Estimates, from a fitted model

# ML-estimated electron affinity [eV]
Te0.89Se0.11, 4.69